# Predictions of a model fitted to DFT for possibly hypothetical materials (not simulated directly)

C11H16O5 in P-1, triclinic
functional: ML-r2SCAN
average lattice thermal conductivity κL at 300 K without isotope scattering (Boltzmann transport equation, r2SCAN): 1.38 W/m·K

As2 Hf2 Nb2 O24 Zn4 Zr3 in P-1, triclinic, temperature: 300
functional: ML-r2SCAN
average lattice thermal conductivity κL at 300 K without isotope scattering (Boltzmann transport equation, r2SCAN): 2.56 W/m·K

Bi2 Sb2 Se3 Te3 in R3m, rhombohedral
functional: ML-r²SCAN+rVV10
average lattice thermal conductivity κL at 300 K without isotope scattering (Boltzmann transport equation, r2SCAN): 1.43 W/m·K

Be1 Ge2 Mg2 O25 Si10 in P21, monoclinic, at 300 K
functional: ML-r2SCAN
isotopically pure lattice thermal conductivity: 1.81 W/m·K

Ga2 Ge1 O5 in Imm2, orthorhombic, at 300 K
functional: ML-r2SCAN
isotopically pure lattice thermal conductivity: 16.8 W/m·K

Ag2 Cd1 Ge1 Te4 in I-42m, tetragonal, temperature: 300
functional: ML-r2SCAN
average lattice thermal conductivity κL at 300 K without isotope scattering (Boltzmann transport equation, r2SCAN): 0.99 W/m·K

Li1 Rb1 S1 in P4/nmm, tetragonal, at 300 K
functional: ML-r2SCAN
isotopically pure lattice thermal conductivity: 2.52 W/m·K

Bi2 S4 Se10 Te3 Y4 in P21/m, monoclinic
functional: ML-r²SCAN+rVV10
average lattice thermal conductivity κL at 300 K without isotope scattering (Boltzmann transport equation, r2SCAN): 1.05 W/m·K

AcTbH6O6 in R3m
functional: ML-r2SCAN
average lattice thermal conductivity κL at 300 K without isotope scattering (Boltzmann transport equation, r2SCAN): 2.88 W/m·K

EuCa5Sb4 in P-3m1, at 300 K
functional: ML-r²SCAN+rVV10
isotopically pure lattice thermal conductivity: 1.72 W/m·K

Li1 Na3 O2 in Ibam, orthorhombic, at 300 K
functional: ML-r2SCAN
isotopically pure lattice thermal conductivity: 4.4 W/m·K

Sc2Ag2SeS3 in Cm, at 300 K
functional: ML-r2SCAN
isotopically pure lattice thermal conductivity: 1.14 W/m·K